Machine-learning estimates, not calculations

R-3m HgIn(10-14) on Fm-3m NdN(100); ML-r²SCAN+rVV10 (remark: this method failed a lab check: work of separation); interfacial work of separation: 1.04 J m-2
cubic BaSe(100) covered by tetragonal Ca₄Bi₂O(001); ML-r²SCAN+rVV10; interfacial work of separation: 0.96 J m-2
cubic AlSb(100) covered by tetragonal MgH₂(110); ML-r²SCAN+rVV10; interfacial work of separation: 0.94 J m-2
tetragonal NbIr(101) covered by tetragonal NbP(001); ML-r²SCAN+rVV10; interfacial work of separation: 4.3 J m-2
CuZn(110)/Sn-terminated 211 MAX-structured Ti₂SnC(0001) interface; ML-r²SCAN+rVV10 (remark: this method has passed no lab check, and failed one on pairs that react); interfacial work of separation: 1.94 J m-2
tetragonal Nb₅Se₄(100) covered by cubic Mo₃Ge(110); ML-r²SCAN+rVV10; interfacial work of separation: 2.55 J m-2
R-3c Ni3C(01-12) on Pnma Co2Si(001); ML-r²SCAN+rVV10; interfacial work of separation: 4.24 J m-2
Fm-3m SrF2(111) on R-3m GeSb2Te4(0001); ML-r²SCAN+rVV10; interfacial work of separation: 0.27 J m-2